| Crystal | Space group | Case | Theory | Result |
|---|---|---|---|---|
| adelite CaMg(AsO4)(OH) | - | - | ML-HSE | high-frequency dielectric constant 2.9 |
| Ag2SiTe3 | Cmc21, orthorhombic | - | ML-G0W0 with spin-orbit coupling | estimated bandgap energy 1.2 eV |
| KCa2IO6 | Pnnm, orthorhombic | - | ML-r²SCAN | conduction-band effective mass 0.7 m_0 |
| BaAg3Si (barium silver silicide) | P4/nmm, tetragonal | - | ML-r²SCAN | incompressibility 60 GPa |
| K3NaO2 (potassium sodium oxide) | Pn-3m, cubic | - | ML-HSE | estimated bandgap energy 3.0 eV |
| Au(001) on top of Ti-terminated CaTiO3(010) | - | - | ML-r²SCAN+rVV10 with HSE06 band edges | electron injection barrier 0.9 eV |
| Mn4GeBi | Pccm | - | ML-r²SCAN | plasma frequency ωp 2.5 eV |
| Sr5V4O15 | P-3c1 | (10-10) surface, from the bulk band edges | ML-r²SCAN | valence band maximum below the vacuum level 6.0 eV |